* amorphous arsenic-selenium-sulfur (15 at.% As, 25 at.% Se and 60 at.% S): ML-r2SCAN with HSE06's shift (remark: a learned potential made the glass; this method failed a lab check) estimated optical band gap (Tauc) 1.93 eV
* amorphous La0.8Si0.2O1.6 on monolayer MoS2: ML-r2SCAN with hybrid band edges (remark: a learned potential made the glass; this method failed a lab check) electron injection barrier 3.78 eV
* Tl(0001) in contact with YPO4(100): ML-r2SCAN+rVV10 with HSE06 band edges n-SBH 3.08 eV
* amorphous gallium-bismuth-antimony-tellurium (26 at.% Ga, 13 at.% Bi, 25 at.% Sb and 36 at.% Te): ML-r2SCAN with HSE06's shift (remark: a learned potential made the glass; this method failed a lab check) estimated optical band gap (Tauc) 0.55 eV
* cubic Rb3Sn4Br12 in #204: ML-HSE06 estimated energy gap 0.00 eV
* monolayer ZrNCl on Nb2CS2: ML-r2SCAN+rVV10 unrelaxed work of separation W_sep 0.25 J/m²
* orthorhombic RaHfN2 in #64, T = 300 K: ML-r2SCAN κL (isotopically pure) 3.3 W/(m K)
* orthorhombic VMn2N2 in #63, neutral nitrogen vacancy, nitrogen-rich environment: ML-r2SCAN formation energy 1.76 eV
* tetragonal Al3In10AgS20 in #99, (201) face: ML-r2SCAN surface energy γ 0.40 J/m²
* cubic Mn7Fe in #229: ML-r2SCAN E_form 0.03 eV/atom
* tetragonal Ca2Ni6P5 in #139: ML-r2SCAN free-carrier plasma frequency 4.10 eV
* MoTe2(0001) (P63/mmc) covered by Nb3Pt(100) (Pm-3n): ML-r2SCAN+rVV10 (remark: this method failed a lab check) work of separation 1.50 J/m²
* amorphous germanium-tellurium-sulfur (45 at.% Ge, 28 at.% Te and 27 at.% S): ML-r2SCAN+rVV10 (remark: a learned potential made the glass) E 28.0 GPa
* LiTiIrSi in F-43m: ML-r2SCAN, quasi-harmonic to first order r2SCAN-calculated average linear thermal expansivity at room temperature 8.0 10⁻⁶/K
* orthorhombic Hf3Ru in #71, (112) face: ML-RPBE E_ads(O) from RPBE -2.94 eV
* rhombohedral Sr3CaRuO6 in #167: ML-PBEsol+U optical dielectric constant 5.16
* tetragonal Sr4LaSbSe4 in #87, (310) face: ML-r2SCAN+rVV10 surface energy γ 0.53 J/m²
* Si/In0.0625Al0.4375Ga0.5As heterojunction, strained to Ge (110): ML-HSE06+SOC (remark: this method failed a lab check) CBM of In0.0625Al0.4375Ga0.5As relative to Si 0.67 eV
* monoclinic BaAs3KrF17 in #5: ML-r2SCAN+rVV10 effective mass of holes 27.6 m₀
* rhombohedral ordered LaBr0.25Cl0.75 in #166: ML-r2SCAN+rVV10 modulus of rigidity (G) 17.7 GPa
* BL As2SO6: ML-r2SCAN+rVV10 (remark: this method failed a lab check) work of separation 0.315 J/m²
* monoclinic K3Sc2NpS6 in #12: ML-r2SCAN modulus of rigidity (G) 31.8 GPa
* amorphous Ge19Ga74Te7: ML-r2SCAN+rVV10 (remark: a learned potential made the glass) formation energy E_f 0.12 eV/atom
* trigonal Pt13Sb9 in #152: ML-r2SCAN modulus of rigidity (G) 33.2 GPa
* MgAu2AlGa in P3m1: ML-r2SCAN estimated energy gap 0.00 eV
* Cu3TaSe4(100) (P-43m) on a LiH(100) (Fm-3m) substrate: ML-r2SCAN+rVV10 with HSE06 band edges VBM of Cu3TaSe4 relative to LiH -0.02 eV
* orthorhombic Ni2ZnO3 in #36, (100) face: ML-r2SCAN surface energy γ 1.03 J/m²
* amorphous In19.4W12.9O67.7: ML-r2SCAN (remark: a learned potential made the glass) dielectric constant κ (static) 14.1
* rhombohedral ordered Ba0.5Ca0.5O in #167, (01-12) face: ML-r2SCAN valence band maximum below the vacuum level 3.06 eV
* interface between Nb5Si3 and 6H-SiC(000-1): ML-r2SCAN interface energy E_int 2.46 J/m²
* BaYbHf2O6 in Pmn21, at 300 K: ML-r2SCAN κL (isotopically pure) 3.7 W/(m K)
* amorphous SiB0.435N0.177 (ρ = 2.320 g/cm³): ML-r2SCAN+rVV10 (remark: a learned potential made the glass) formation energy E_f 0.10 eV/atom